- SrS(100) covered by HfS₂(0001), coincidence cell 2: ML-r²SCAN+rVV10 (remark: this method failed a lab check) ideal work of separation 0.33 J/m^2
- a-Zn–Ga–W–O (17.8 at.% Zn, 12.8 at.% Ga, 8.1 at.% W and 61.3 at.% O): ML-r²SCAN+rVV10 (remark: a learned potential made the glass) E 69 GPa
- CsAc(SeO₄)₂ in P3̄, #147: ML-r2SCAN electron effective mass 0.61 m_e
- amorphous SiO2/HfO2 with an oxide layer of 75% Gd and 25% W: ML-r2SCAN (remark: a learned potential made the glass; this method failed a lab check; the HfO2 is largely crystalline) threshold voltage shift -0.310 V
- (001) NaTa₂Ti₂GaS₃ surface in P4mm, #99: ML-r2SCAN surface energy σ 0.37 J/m^2
- RaNiO3 in P63/mmc: ML-r²SCAN+U hole effective mass m_h* 2.99 m_e
- orthorhombic SnWO₄: ML-HSE06 ion-clamped dielectric constant 5.93
- ZrGe on GaN(10-10): ML-r2SCAN interfacial energy γ 0.85 J/m^2
- Sr in Im3̄m, #229, dilute-limit Fe incorporation: ML-r2SCAN heat of solution ΔH_sol from the pure element 1.60 eV
- Th3S2Cl in P63/mmc: ML-r2SCAN predicted E_g 0.00 eV
- (102) SrY₂CuO₅ surface in Pnma, #62: ML-r2SCAN surface energy σ 1.24 J/m^2
- CaFeCoTa₂ in I4̄m2, #119: ML-r2SCAN predicted E_g 0.00 eV
- RbMnP₃O₉ in Pnma, #62: ML-PBEsol+U (remark: without LO-TO splitting) highest phonon wavenumber at q = 0 (without LO–TO splitting) 1309 1/cm
- La2PtGe3 in Pmm2: ML-r2SCAN predicted E_g 0.00 eV
- B₂P₂O₇F₂ in R3̄, #148: ML-r2SCAN G-modulus 26.0 GPa
- TmCuTe2 in R-3m, at 300 K: ML-r2SCAN isotope-pure lattice thermal conductivity (LTC) 2.68 W/m-K
- NiCu₄Zn in P6̄, #174: ML-r2SCAN G-modulus 56 GPa
- Li₂RuCO₂F₆ in P1̄, #2: ML-HSE06 predicted E_g 2.84 eV
- Ge₂Ta₉S₆ in P6̄2m, #189: ML-HSE06 predicted E_g 0.00 eV
- Na₇AgPd₄O₈ in Pca2₁, #29: ML-r2SCAN (remark: without LO-TO splitting) highest phonon wavenumber at q = 0 (without LO–TO splitting) 582 1/cm
- AlP₁₋ₓSbₓ (x = 0.125)/GaAs heterojunction, strained to AlAs (001): ML-HSE06 with spin–orbit coupling (remark: this method failed a lab check) hole barrier from AlP₀.₈₇₅Sb₀.₁₂₅ into GaAs -0.53 eV
- Li₂CuSb in Cmcm, #63: ML-r2SCAN (remark: without LO-TO splitting) highest phonon wavenumber at q = 0 (without LO–TO splitting) 361 1/cm
- a-Hf–Sc–La–O–N (20.1 at.% Hf, 9.8 at.% Sc, 9.5 at.% La, 43.6 at.% O and 17 at.% N): ML-r²SCAN+rVV10 (remark: a learned potential made the glass) density 7.52 g/cm^3
- YSiBrF4 in P21/m, (10-2) surface, from the bulk band edges: ML-r2SCAN ionization energy 5.96 eV